Machine-learning estimates for real and hypothetical materials:

## Ta3Sn4ScO13 (space group P1)
ML-HSE results
predicted band gap: 2.42 eV